Please note that all values here are machine-learned estimates of the indicated method's results, not actual calculations or measurements. Some random noise has been added.

Modelling a single S interstitial and Sn at a site normally held by Si on neighbouring sites in SiGe with ML-HSE06, one finds that the pair binding energy (neutral charge states, negative if unbound) is 0.26 eV.
With exchange and correlation described by ML-HSE06, the pair binding energy (energy of the isolated neutral defects minus that of the neutral pair) for one Ca atom in place of a host Ge atom with Hf occupying one Ge site as its nearest neighbour in SiGe (F-43m) is 0.66 eV.
For a system consisting of substitutional Be at the interface of Hf3Si2 (U3Si2 type) on Si(111) (remark: an idealized interface), the ML-r2SCAN segregation energy (energy change on moving the dopant from inside the semiconductor to its most stable interface site) is -1.9 eV.
ML-HSE06 predicts the pairing energy (isolated neutral defects minus neutral pair, positive if bound) for a complex of the H interstitial and interstitial Zn at nearest-neighbour separation in bulk 2H-WS2 to be 1.2 eV.
In the ML-r2SCAN description of the Ga-on-Ge substitution at the boundary between Ge(001) and a film of C49-TiSi2 (remark: an idealized interface), the best-site segregation energy (interface minus semiconductor interior) is -0.37 eV.
Estimated pairwise binding energy for a complex of one Hf atom in an interstitial position and an extra Co atom between lattice sites at nearest-neighbour separation in CeO2 (Fm-3m) (remark: all defects neutral) (ML-HSE06): 0.50 eV.
The ML-HSE06 value of the pair binding strength (energy by which the neutral pair lies below its separate neutral constituents) for a pair of adjacent defects in SiGe, ordered as zinc blende (the real alloy is random) comprising one Re atom in place of a host Ge atom and an interstitial Au atom is 0.8 eV.
